Within ML-r2SCAN meta-GGA, Gd$_2$Ag$_2$SeS$_3$ (Cm) (remark: without LO-TO splitting) is found to have a highest-frequency Γ mode without LO–TO splitting of 286 cm⁻¹.

SnCoP2Se7 (C2) was studied in ML-r2SCAN+U (remark: without LO-TO splitting), where its highest-frequency Γ mode without LO–TO splitting equals 462 cm⁻¹.

Within ML-r2SCAN meta-GGA, Ba3PtO6 (R-3) (remark: without LO-TO splitting) is found to have a highest-frequency Γ mode without LO–TO splitting of 644 cm⁻¹.

Ag$_7$CdZrNb$_7$O$_{24}$ (R3) was studied in ML-r2SCANh (remark: without LO-TO splitting), where its highest-frequency Γ mode without LO–TO splitting equals 887 cm⁻¹.

Within ML-r2SCAN meta-GGA, Co3Sb2S6 (P63/mcm) (remark: without LO-TO splitting) is found to have a highest-frequency Γ mode without LO–TO splitting of 371 cm⁻¹.

Within ML-r2SCAN+rVV10, zinc antimonite (P2$_1$/c) (remark: without LO-TO splitting) is found to have a highest-frequency Γ mode without LO–TO splitting of 750 cm⁻¹.

Within ML-r2SCAN+U, Lu$_2$Mn$_2$O$_7$ (C2/c) (remark: without LO-TO splitting) is found to have a highest-frequency Γ mode without LO–TO splitting of 752 cm⁻¹.

Within ML-r2SCAN meta-GGA, GaSb(BO3)2 (R-3) (remark: without LO-TO splitting) is found to have a highest-frequency Γ mode without LO–TO splitting of 1221 cm⁻¹.

Within ML-r2SCAN+rVV10, K8TeS8O3 (Cm) (remark: without LO-TO splitting) is found to have a highest-frequency Γ mode without LO–TO splitting of 1068 cm⁻¹.

Within ML-r2SCAN+U, Ce$_2$NCl$_2$F (Ibam) (remark: without LO-TO splitting) is found to have a highest-frequency Γ mode without LO–TO splitting of 548 cm⁻¹.

Within ML-r2SCAN meta-GGA, BiAuSc$_2$O$_6$ (P2$_1$) (remark: without LO-TO splitting) is found to have a highest-frequency Γ mode without LO–TO splitting of 674 cm⁻¹.

V2ZnGaWI4O3 (C2/m) was studied in ML-r2SCAN+U (remark: without LO-TO splitting), where its highest-frequency Γ mode without LO–TO splitting equals 682 cm⁻¹.